Within ML-r2SCAN+U and HSE06, HfVO4 (space group Pmn21) is found to have a square of the largest thickness-shear coupling factor k of 2 %.

Within ML-r2SCAN meta-GGA, cubic Mg2Ru3P (space group No. 213) is found to have a net spin moment of 0.00 Bohr magnetons per atom.

Within ML-r2SCAN meta-GGA, PrGe4Zn3 (space group P4/mmm) is found to have an unscreened free-carrier plasma energy ħω_p of 5.2 eV.

trigonal MgHfP2 (space group No. 157) was studied in ML-r2SCAN meta-GGA, where its maximum piezoelectric strain constant in shear equals 8 pC/N.

orthorhombic Fe4CoGa (space group No. 63) was studied in ML-r2SCAN meta-GGA, where its lowest Drude plasma frequency equals 5.2 eV.

cubic Sc4RuAl3 (space group No. 229) was studied in ML-r2SCAN meta-GGA, where its elastic tensor component C44 equals 88 GPa.

orthorhombic Ba2Zn2In (space group No. 65) was studied in ML-r2SCAN meta-GGA, where its elastic modulus equals 37 GPa.

Within ML-r2SCAN with HSE06 band edges, Si on Mg's site in MgSiAsP (space group Cc) (in the growth that favours it most) (remark: further charges may be stable) is found to have a defect formation energy at the valence band maximum (q = +2) of -0.6 eV.

orthorhombic Ba3In2Co4Ru2Rh (space group No. 63) was studied in ML-r2SCAN meta-GGA, where its c_v at 298 K equals 0.24 J g⁻¹ K⁻¹.

tetragonal Y2FeIr (space group No. 123) was studied in ML-r2SCAN meta-GGA, where its Fermi velocity v_F (rms) equals 4.0 ×10⁵ m/s.

InGe2 (space group I-43m) was studied in ML-r2SCAN meta-GGA, where its imaginary dielectric function ε_2 (interband only) at 1.5 eV equals 21.

Within ML-r2SCAN meta-GGA, orthorhombic NiZnGa2 (space group No. 63) is found to have a reflectance at 550 nm of 58 %.

Sr3Pd4Zn7 (space group C2/m) was studied in ML-r2SCAN meta-GGA, where its Debye temperature T_D equals 221 K.

Within ML-r2SCAN meta-GGA, orthorhombic LaSi3 (space group No. 63) is found to have an imaginary dielectric function ε_2 (interband only) at 0.5 eV of 56.

Within ML-r2SCAN meta-GGA, tetragonal Cr3Ru4Mg (space group No. 123) is found to have an imaginary dielectric function ε_2 (interband only) at 1 eV of 53.

Within ML-r2SCAN+rVV10 shifted to the HSE06 gap, tetragonal ordered Ba0.5Ca0.5Mg2Ga2N4 (space group No. 83) is found to have a direct-transition absorption coefficient α(589 nm) of 0 per μm.

trigonal VGeRh2 (space group No. 163) was studied in ML-r2SCAN meta-GGA (remark: probably metallic, and in good metals electrons carry most of the heat), where its κ_min equals 1.1 W m-1 K-1.

tetragonal Mg5Ge2Bi (space group No. 140) was studied in ML-r2SCAN meta-GGA, where its E_coh per atom equals 2.5 eV atom⁻¹.

monoclinic Sr2Pt2Cu (space group No. 10) was studied in ML-r2SCAN meta-GGA, where its mass density equals 9.1 g/cm³.

Within ML-r2SCAN+rVV10 and r2SCAN, monoclinic NaAg2Bi3S6 (space group No. 5) is found to have a square of the largest thickness-shear coupling factor k of 17 %.

orthorhombic Ca3LaIn3GaPt4 (space group No. 65) was studied in ML-r2SCAN meta-GGA, where its bandwidth of hyperbolic dispersion equals 0.00 eV.

hexagonal HfAl3 (space group No. 194) was studied in ML-r2SCAN meta-GGA, where its Poisson ratio equals 0.23.

rhombohedral Ga3In10O17 (space group No. 166) was studied in ML-r2SCAN meta-GGA, where its E_coh per atom equals 4.4 eV atom⁻¹.

orthorhombic Ni2FeS3 (space group No. 44) was studied in ML-r2SCAN+rVV10, where its reflectance at 550 nm equals 47 %.